Machine-learning estimates, not calculations

estimated r²SCAN+rVV10 gives a film of Sr(0001) on Ni$_2$Si(100) a work per unit area to separate the interface into two free surfaces of 2.55 J/m2. estimated r²SCAN+rVV10 predicts that Fm-3m Ni(110) on P-3m1 Ba5Ta4O15(0001) (remark: this method failed a lab check: work of separation) has a work per unit area to separate the interface into two free surfaces of 0.86 J/m2. estimated r²SCAN+rVV10 predicts that a film of Mo(110) on NbGa$_3$(112) has a work per unit area to separate the interface into two free surfaces of 4.39 J/m2. estimated r²SCAN+rVV10 predicts that a film of TiC(100) on Na(110) has a work per unit area to separate the interface into two free surfaces of 1.04 J/m2. estimated r²SCAN+rVV10 gives a film of IrSi(010) on Sr$_2$ZnN$_2$(110) (remark: this method failed a lab check: work of separation) a work per unit area to separate the interface into two free surfaces of 2.16 J/m2. estimated r²SCAN+rVV10 gives the interface between RuAl(110) and WO$_3$(001) (monoclinic tungsten trioxide structure) (remark: this method failed a lab check: a work of adhesion's change between two substrates) a reversible work per unit area to separate the interface into two free surfaces of 1.13 J/m2. estimated r²SCAN+rVV10 gives C2/c Cu6Sn5(001) on Cmcm ScGe2(010) a work per unit area to separate the interface into two free surfaces of 2.04 J/m2. estimated r²SCAN+rVV10 predicts that P63/mmc Ti(0001) on F-43m AlAs(111)A (remark: this method failed a lab check: work of separation) has a work per unit area to separate the interface into two free surfaces of 2.79 J/m2. estimated r²SCAN+rVV10 predicts that a film of MoSi$_2$(001) on RbCl(110) (remark: this method failed a lab check: work of separation) has a work per unit area to separate the interface into two free surfaces of 0.44 J/m2. estimated r²SCAN+rVV10 predicts that a film of MgSc$_2$S$_4$(110) on rhombohedral LaAlO$_3$(10$\bar{1}$4) has a work per unit area to separate the interface into two free surfaces of 1.55 J/m2. estimated r²SCAN+rVV10 predicts that a film of SrHg(110) on Mo$_3$Al$_2$C(110) has a work per unit area to separate the interface into two free surfaces of 2.14 J/m2. estimated r²SCAN+rVV10 predicts that a film of Pd(100) on Ba$_3$As$_2$O$_8$(01$\bar{1}$2) (remark: this method failed a lab check: work of separation) has a work per unit area to separate the interface into two free surfaces of 0.83 J/m2. estimated r²SCAN+rVV10 gives the interface between Ba(110) and Ti-terminated Ti$_2$GaC(0001) (211 MAX structure) (remark: this method has passed no lab check, and failed one on pairs that react) a reversible work per unit area to separate the interface into two free surfaces of 1.78 J/m2. estimated r²SCAN+rVV10 predicts that a film of Bi$_4$Se$_3$(0001) on ErMg(100) has a work per unit area to separate the interface into two free surfaces of 3.04 J/m2. estimated r²SCAN+rVV10 gives a film of SiTe$_2$(10$\bar{1}$0) on Lu(10$\bar{1}$1) a work per unit area to separate the interface into two free surfaces of 2.78 J/m2. estimated r²SCAN+rVV10 gives a film of Pd(100) on MoB(001) a work per unit area to separate the interface into two free surfaces of 4.31 J/m2. estimated r²SCAN+rVV10 gives P4/mmm NbRu(101) on Fm-3m ZrN(100) a work per unit area to separate the interface into two free surfaces of 2.95 J/m2. estimated r²SCAN+rVV10 predicts that a film of CaAg(001) on Nb$_2$AlC(0001) has a work per unit area to separate the interface into two free surfaces of 2.47 J/m2. estimated r²SCAN+rVV10 predicts that Im-3m Cr(111) on P-3m1 CaMg2Bi2(10-11) (remark: this method failed a lab check: work of separation) has a work per unit area to separate the interface into two free surfaces of 1.44 J/m2. estimated r²SCAN+rVV10 predicts that a film of PtCoO$_2$(0001) on Sb(0001) has a work per unit area to separate the interface into two free surfaces of 2.98 J/m2. estimated r²SCAN+rVV10 gives a film of Pt$_2$Ge$_3$(100) on Ni$_3$Sn$_4$(20$\bar{1}$) a work per unit area to separate the interface into two free surfaces of 2.2 J/m2. estimated r²SCAN+rVV10 predicts that a film of Pt$_2$Ge$_3$(001) on HoRh(100) has a work per unit area to separate the interface into two free surfaces of 3.6 J/m2. estimated r²SCAN+rVV10 gives a film of BaSnO$_3$(100) on Gd$_3$BiO$_3$(100) a work per unit area to separate the interface into two free surfaces of 1.73 J/m2. estimated r²SCAN+rVV10 predicts that a film of BaPd(111) on Ti$_2$AlN(0001) has a work per unit area to separate the interface into two free surfaces of 2.54 J/m2.